Estimates, from a fitted model

Columns: ML-estimated fundamental band gap [eV]; ML-estimated mean atomic volume [Å³ per atom]
TlHgBr3: 2.8 32.3
Sn5(InSe4)2: 1.0 26.6
Te0.76S0.24: 0.8 30.6
Zn2SeTe0.2S0.8: 2.7 21.9
Sn0.97Ge0.03Se: 0.9 26.7
KTaGeSe5: 1.4 27.6
K3Sr5Ge2P3O18: 5.7 14.19
Ni2SmNbO6: 2.6 11.33
Na2SnAg2S4: 2.3 23.2
tetragonal InGaCu1.4Au0.6S4 (space group I-4): 1.7 20.6
C4CrFeGe2: 1.0 12.01
HoPS4: 3.1 22.7
Ba2BHO4: 5.2 14.35
rhombohedral Cu0.0099Ag0.0001Bi2Te3 (space group R-3m): 0.20 33.7
Tm2HfO5: 5.4 13.74
In3SiAg3Se8: 1.6 25.7